cubic CuI(110) on tetragonal CuInS<sub>2</sub>(101) / ML-r2SCAN+rVV10 with HSE06 band edges / conduction band offset of CuI with respect to CuInS<sub>2</sub> 1.57 eV
tetragonal ZnCN<sub>2</sub>(110) on orthorhombic Ag<sub>2</sub>SeO<sub>4</sub>(011) / ML-r2SCAN+rVV10 with HSE06 band edges / conduction band offset of ZnCN<sub>2</sub> with respect to Ag<sub>2</sub>SeO<sub>4</sub> 2.91 eV
rhombohedral RbYS<sub>2</sub>(10-11) on tetragonal AgScSe<sub>2</sub>(110) / ML-r2SCAN+rVV10 with HSE06 band edges / conduction band offset of RbYS<sub>2</sub> with respect to AgScSe<sub>2</sub> 0.17 eV
hexagonal SrP(10-10) on hexagonal MoTe<sub>2</sub>(0001) / ML-r2SCAN+rVV10 with HSE06 band edges / conduction band offset of SrP with respect to MoTe<sub>2</sub> 0.56 eV
cubic LiZnP(110) on tetragonal LaCuOS(102) / ML-r2SCAN+rVV10 with HSE06 band edges / conduction band offset of LiZnP with respect to LaCuOS -0.41 eV
cubic KBr(110) on cubic KI(100) / ML-r2SCAN+rVV10 with HSE06 band edges / conduction band offset of KBr with respect to KI 0.08 eV
R-3m GaGeTe(0001) on Pca21 ZrO2(100) / ML-r2SCAN+rVV10 with HSE06 band edges / conduction band offset of GaGeTe with respect to ZrO<sub>2</sub> -1.21 eV
cubic LiBr(110) on monoclinic CaGa<sub>4</sub>O<sub>7</sub>(100) / ML-r2SCAN+rVV10 with HSE06 band edges / conduction band offset of LiBr with respect to CaGa<sub>4</sub>O<sub>7</sub> 2.19 eV
orthorhombic CsCuO(100) on tetragonal SrO<sub>2</sub>(001) / ML-r2SCAN+rVV10 with HSE06 band edges / conduction band offset of CsCuO with respect to SrO<sub>2</sub> -0.67 eV
Fm-3m HgF2(110) on Imm2 SrSi6N8(100) / ML-r2SCAN+rVV10 with HSE06 band edges / conduction band offset of HgF<sub>2</sub> with respect to SrSi<sub>6</sub>N<sub>8</sub> -3.41 eV
tetragonal Ba<sub>3</sub>In<sub>2</sub>O<sub>6</sub>(001) on monoclinic Ta<sub>2</sub>O<sub>5</sub>(110) / ML-r2SCAN+rVV10 with HSE06 band edges / conduction band offset of Ba<sub>3</sub>In<sub>2</sub>O<sub>6</sub> with respect to Ta<sub>2</sub>O<sub>5</sub> -2.16 eV
orthorhombic Ca<sub>2</sub>Si(001) on SiO<sub>2</sub>(001) (P4<sub>1</sub>2<sub>1</sub>2) / ML-r2SCAN+rVV10 with HSE06 band edges / conduction band offset of Ca<sub>2</sub>Si with respect to SiO<sub>2</sub> -1.57 eV
tetragonal BaWO<sub>4</sub>(101) on hexagonal InGaO<sub>3</sub>(0001) / ML-r2SCAN+rVV10 with HSE06 band edges / conduction band offset of BaWO<sub>4</sub> with respect to InGaO<sub>3</sub> 3.16 eV
F-43m ZnTe(110) on F-43m GaAs(110) / ML-r2SCAN+rVV10 with HSE06 band edges / conduction band offset of ZnTe with respect to GaAs 0.46 eV
cubic BaTe(100) on trigonal La<sub>2</sub>O<sub>2</sub>S(0001) / ML-r2SCAN+rVV10 with HSE06 band edges / conduction band offset of BaTe with respect to La<sub>2</sub>O<sub>2</sub>S -0.68 eV
orthorhombic AlInN<sub>2</sub>(010) [wurtzite (10-10)] on orthorhombic Cu<sub>2</sub>CdGeS<sub>4</sub>(010) / ML-r2SCAN+rVV10 with HSE06 band edges / conduction band offset of AlInN<sub>2</sub> with respect to Cu<sub>2</sub>CdGeS<sub>4</sub> 0.15 eV
tetragonal MgF<sub>2</sub>(100) on orthorhombic SrBi<sub>2</sub>Ta<sub>2</sub>O<sub>9</sub>(100) / ML-r2SCAN+rVV10 with HSE06 band edges / conduction band offset of MgF<sub>2</sub> with respect to SrBi<sub>2</sub>Ta<sub>2</sub>O<sub>9</sub> 3.22 eV
Pn-3m Cu2O(110) on Fd-3m MgIn2S4(100) / ML-r2SCAN+rVV10 with HSE06 band edges / conduction band offset of Cu<sub>2</sub>O with respect to MgIn<sub>2</sub>S<sub>4</sub> 0.77 eV
tetragonal Cu<sub>2</sub>S(101) on cubic Li<sub>3</sub>NbO<sub>4</sub>(100) / ML-r2SCAN+rVV10 with HSE06 band edges / conduction band offset of Cu<sub>2</sub>S with respect to Li<sub>3</sub>NbO<sub>4</sub> -1.29 eV
cubic CdS(111)A on trigonal BaSb<sub>2</sub>O<sub>6</sub>(10-11) / ML-r2SCAN+rVV10 with HSE06 band edges / conduction band offset of CdS with respect to BaSb<sub>2</sub>O<sub>6</sub> -0.56 eV
Pm-3m Ca3PN(110) on P42/mnm SnO2(101) / ML-r2SCAN+rVV10 with HSE06 band edges / conduction band offset of Ca<sub>3</sub>PN with respect to SnO<sub>2</sub> 1.92 eV
trigonal MgI<sub>2</sub>(0001) on PtAsS(001) (Pnna) / ML-r2SCAN+rVV10 with HSE06 band edges / conduction band offset of MgI<sub>2</sub> with respect to PtAsS 1.63 eV
cubic HfPdSn(110) on tetragonal BaSrTi<sub>2</sub>O<sub>6</sub>(110) [perovskite (100)] / ML-r2SCAN+rVV10 with HSE06 band edges / conduction band offset of HfPdSn with respect to BaSrTi<sub>2</sub>O<sub>6</sub> 0.26 eV
orthorhombic Pb<sub>3</sub>O<sub>4</sub>(100) on SnSe(100) (Pnma) / ML-r2SCAN+rVV10 with HSE06 band edges / conduction band offset of Pb<sub>3</sub>O<sub>4</sub> with respect to SnSe -0.83 eV